ZnO (000-1)/Sr5Ge3 interface by ML-r²SCAN with HSE06 band edges (remark: this method failed a lab check) -> Schottky barrier to the conduction band 0.2 eV
AlGaN2 (0001)/CoSi interface by ML-r²SCAN with HSE06 band edges (remark: this method failed a lab check) -> Schottky barrier to the conduction band 1.7 eV
ZnO (000-1)/Ba interface by ML-r²SCAN with HSE06 band edges (remark: this method failed a lab check) -> Schottky barrier to the conduction band 0.1 eV
CdSe (10-10)/ScCu2Ga interface by ML-r²SCAN with HSE06 band edges (remark: this method failed a lab check) -> Schottky barrier to the conduction band -0.4 eV
Ge (100)/W2B interface by ML-r²SCAN with HSE06 band edges (remark: this method failed a lab check) -> Schottky barrier to the conduction band 0.6 eV
ScAg on ZnTe(110) by ML-r²SCAN with HSE06 band edges (remark: this method failed a lab check) -> Schottky barrier to the conduction band 0.7 eV
CdS (10-10)/MgAu interface by ML-r²SCAN with HSE06 band edges (remark: this method failed a lab check) -> Schottky barrier to the conduction band 0.1 eV
3C-SiC (100)/PtTe interface by ML-r²SCAN with HSE06 band edges (remark: this method failed a lab check) -> Schottky barrier to the conduction band 0.5 eV